Machine-learning estimates, not calculations

crystal, space group, system, functional, remark, result
"hafnon, HfSiO4", -, single Cl atom replacing O next to La at a site normally held by Si, ML-predicted HSE06, -, Fermi-level-dependent binding energy at the conduction band's bottom 0.45 eV
polar orthorhombic HfO2, -, Be_Hf–V_Hf complex [-6], ML-HSE06, -, migration barrier 2.06 eV
2H-MoS2, -, "extra, interstitial Ni atom beside a Ni_i interstitial", estimated HSE06, -, Fermi-level-dependent binding energy at the conduction band's bottom 0.15 eV
β-Ga2O3, C2/m, Sn on Ga's site next to interstitial Na, ML-HSE06, shallow levels aren't counted, location of ε(+2/0) above the valence band edge 4.13 eV
4H-SiC, P63mc, Se occupying one Si site immediately neighbouring C on the Si sublattice, ML-estimated HSE06, -, binding energy of the neutral pair 0.53 eV
wurtzite GaN, P63mc, complex of Hf at a Ga site and Zn replacing a Ga atom, estimated HSE06, -, binding energy at E_F = the conduction band's bottom 0.57 eV
wurtzite BeO, -, N interstitial adjacent to the Fe-on-Be substitution, ML-predicted HSE06, -, energy released by the reaction Fe_Be(-2) + N_i(-3) → Fe_Be–N_i(-5) -0.87 eV
zinc-blende InP, -, 1NN complex of one Ta atom in place of a host In atom with Cd occupying one In site, ML-predicted HSE06, shallow levels aren't counted, transition level above valence band (+1/0) 1.26 eV
WSe2, P63/mmc, "La migration by the interstitial mechanism, bulk 2H, charge +3", ML-estimated r2SCAN, -, migration barrier 1.61 eV
corundum (Al2O3), -, Ag_Al-Zn_Al pair, ML-estimated HSE06, -, charge-conserving binding energy for Ag_Al(-2) + Zn_Al(-1) → Ag_Al–Zn_Al(-3) -0.82 eV
cubic BN, -, Se on N moving with a neighbouring V_N with charge +2, surrogate r2SCAN, -, kinetic barrier to long-range diffusion 7.51 eV
diamond cubic Si, Fd-3m, V_Si-Mn_i pair, surrogate HSE06, -, binding energy (attraction positive) for v_Si(-1) + Mn_i(0) → v_Si–Mn_i(-1) 2.93 eV
GaP, F-43m, "vacancy-mediated silicon diffusion, zinc-blende, on Ga's site, paired with a vacancy of Ga, charge -2", ML-HSE06, -, hopping barrier for long-range diffusion 2.67 eV
bulk 2H-WS2, -, interstitial As in the +3 charge state, ML-r2SCAN, -, migration barrier 1.35 eV
ZnTe, F-43m, "mobile interstitial As [+1], zinc-blende", ML-estimated r2SCAN, -, migration barrier 0.47 eV
α-quartz SiO2, -, Ga on Si's site next to Zn on Si's site, ML-estimated HSE06, -, stabilization energy of the pair in Ga_Si(0) + Zn_Si(+1) → Ga_Si–Zn_Si(+1) 1.12 eV